Approximate values: calculated results with some random noise added.

The table lists the approximate r²SCAN E_bind for C(Si)⁰ + Oᵢ⁰ ⇌ (C(Si)–Oᵢ)⁰ (energy released on pairing) for C(Si)–Oᵢ in zinc-blende SiGe (No. 216, ordered mixed crystal) (remark: C_Si–O_i(0) can rearrange into a lower defect; C_Si(0) can rearrange into a lower defect) as 0.3 eV.
The approximate HSE06 data give the E_bind for Ge(Si)⁰ + Siᵢ²⁺ ⇌ (Ge(Si)–Siᵢ)²⁺ (energy released on pairing) for Ge(Si)–Siᵢ in Si (silicon) as about -0.51 eV.
Going by approximate r²SCAN, the E_bind for S(O)⁰ + Fᵢ⁰ ⇌ (S(O)–Fᵢ)⁰ (energy released on pairing) for S(O)–Fᵢ in α-quartz silica (remark: F_i can rearrange into a lower defect) should be 2.32 eV.
Based on approximate r²SCAN, the E_bind for Mg(B)¹⁻ + Hᵢ¹⁺ ⇌ (Mg(B)–Hᵢ)⁰ (energy released on pairing) for Mg(B)–Hᵢ in h-boron nitride is estimated at about 3.80 eV.
The approximate HSE06 prediction for the E_bind for Sc(Mg)⁰ + Ti(Mg)⁰ ⇌ (Sc(Mg)–Ti(Mg))⁰ (energy released on pairing) of Sc(Mg)–Ti(Mg) in MgO (magnesium oxide) is about 0.92 eV.
For W(Hf)–Hᵢ in HfZrO₄ (HZO) (No. 7, ordered mixed crystal) (remark: some electrons of W_Hf–H_i(-3) may be the host's own), approximate r²SCAN gives the E_bind for W(Hf)²⁻ + Hᵢ¹⁻ ⇌ (W(Hf)–Hᵢ)³⁻ (energy released on pairing) as about 0.8 eV.
With approximate HSE06, the E_bind for Al(Si)⁰ + Y(Zr)⁰ ⇌ (Al(Si)–Y(Zr))⁰ (energy released on pairing) for Al(Si)–Y(Zr) in zircon-type ZrSiO₄ is 0.27 eV.
